Surrogate-model predictions for possibly hypothetical materials:

1. (100)-oriented Co4SrO7 surface (Pmn2_1, orthorhombic), from the bulk band edges: ML-HSE06 hybrid DFT conduction band minimum below the vacuum level 3.09 eV
2. (10-1)-oriented CuYO2 surface (P2_1/m, monoclinic), from the bulk band edges: ML-r²SCAN+U conduction band minimum below the vacuum level 2.03 eV
3. (110)-oriented SnNaGd surface (Pnma, orthorhombic), from the bulk band edges: ML-r2SCAN meta-GGA conduction band minimum below the vacuum level 2.84 eV
4. (01-2)-oriented Te2H7GdO8Cr surface (P-1, triclinic), from the bulk band edges: ML-HSE06 hybrid DFT conduction band minimum below the vacuum level 1.91 eV
5. (100)-oriented MgSiP2O8 surface (C2/m, monoclinic), from the bulk band edges: ML-r2SCAN meta-GGA conduction band minimum below the vacuum level 3.47 eV
6. Y2PtCrO6 (P21/c), (111) surface, from the bulk band edges: ML-r²SCAN+U conduction band minimum below the vacuum level 3.80 eV
7. (10-10)-oriented TlPu2CaSiH7 surface (P3m1, trigonal), from the bulk band edges: ML-HSE06 hybrid DFT conduction band minimum below the vacuum level 2.49 eV
8. La3(TeO6)(BO3) (P63), (10-10) surface, from the bulk band edges: ML-r2SCAN meta-GGA conduction band minimum below the vacuum level 2.34 eV
9. (131)-oriented NbScF7 surface (Cmmm, orthorhombic), from the bulk band edges: ML-r2SCAN meta-GGA conduction band minimum below the vacuum level 4.54 eV
10. (130)-oriented PtZnO3 surface (Cmcm, orthorhombic), from the bulk band edges: ML-r2SCAN meta-GGA conduction band minimum below the vacuum level 3.96 eV
11. (10-11)-oriented Al2SeO6 surface (P-31m, trigonal), from the bulk band edges: ML-HSE06 hybrid DFT conduction band minimum below the vacuum level 5.18 eV
12. (101)-oriented Bi4KF13 surface (I-4, tetragonal), from the bulk band edges: ML-r2SCAN meta-GGA conduction band minimum below the vacuum level 2.54 eV
13. (11-20)-oriented CaMgTe2 surface (P3m1, trigonal), from the bulk band edges: ML-HSE06 hybrid DFT conduction band minimum below the vacuum level 2.66 eV
14. (10-10)-oriented MoRbS2 surface (P6_3/mmc, hexagonal), from the bulk band edges: ML-HSE06 hybrid DFT conduction band minimum below the vacuum level 1.62 eV
15. (120)-oriented Cu3B5O9 surface (P2_12_12_1, orthorhombic), from the bulk band edges: ML-HSE06 hybrid DFT conduction band minimum below the vacuum level 3.10 eV
16. ZnTiO3 (R-3), (01-12) surface, from the bulk band edges: ML-r²SCAN+U conduction band minimum below the vacuum level 3.46 eV